Machine-learning estimates for real and hypothetical materials (not first-principles results):

Q: What does ML-HSE give for CoFeCr4S8 (F-43m)?
A: The predicted bandgap energy is 1.44 eV.

Q: What does ML-HSE give for tetragonal TaHfCa8CN6 (P4/mmm)?
A: The predicted bandgap energy is 0.00 eV.

Task: estimate the ML-HSE result for monoclinic Fe4DySrO7 (Pm) (remark: 4f levels left out).
Answer: predicted bandgap energy 2.00 eV

Q: What does ML-HSE give for Sr4Sc2O6S (I4/mmm)?
A: The predicted bandgap energy is 4.56 eV.

Q: What does ML-HSE give for orthorhombic V7TaIn24O56 (Fmm2)?
A: The predicted bandgap energy is 2.88 eV.

Q: What does ML-HSE give for BaSb2Te4 (C2/m)?
A: The predicted bandgap energy is 1.07 eV.

Task: estimate the ML-HSE result for hexagonal CrSr6N5 (P63/mcm).
Answer: predicted bandgap energy 1.38 eV

Q: What does ML-HSE give for tetragonal Ba2Cs2Se2S (I4/mmm)?
A: The predicted bandgap energy is 2.67 eV.

Task: estimate the ML-GW (G0W0@r2SCAN) result for triclinic Ta2ZrMg6Eu3O16 (P1).
Answer: predicted bandgap energy 1.57 eV

Task: estimate the ML-HSE result for triclinic CdRaSi2F12 (P-1).
Answer: predicted bandgap energy 8.16 eV

Q: What does ML-HSE give for monoclinic Ag3Ga3Cd3K3S13 (P2/c)?
A: The predicted bandgap energy is 0.06 eV.

Task: estimate the ML-GW (G0W0@r2SCAN) result for SrGaAsO5 (P3121).
Answer: predicted bandgap energy 5.95 eV

Q: What does ML-HSE give for trigonal InYNaBr6 (P-31c)?
A: The predicted bandgap energy is 0.72 eV.

Task: estimate the ML-HSE result for SeS7 (P21/c).
Answer: predicted bandgap energy 2.93 eV

Task: estimate the ML-HSE result for monoclinic CoFeMgFrF8 (P2/m).
Answer: predicted bandgap energy 3.33 eV

Q: What does ML-HSE give for orthorhombic NbCa2Ge6Te10 (Pbcm)?
A: The predicted bandgap energy is 0.59 eV.